Learned estimates of DFT results for real and hypothetical materials (not calculations):

Compound, Space group, Functional, Debye temp. [K]
Ta2ReNi9, "P4/mmm, No. 123", ML-r2SCAN, 417
Ra2CuB6O12, "R-3c, No. 167", ML-r2SCAN, 308
Ca4Ti9In3Ag6Ge10, "Pmm2, No. 25", ML-r2SCAN, 335
PrIr2Sn3, "Cmcm, No. 63", ML-r2SCAN, 253
CaMgGa3, I-4m2, ML-r2SCAN, 372
MoAs4P4W3O24, "Pbcm, No. 57", ML-r2SCAN+U, 329
NaH4F5, "I41/a, No. 88", ML-r2SCAN, 308
Co2SnB6S12, Cccm, ML-r2SCAN+rVV10, 449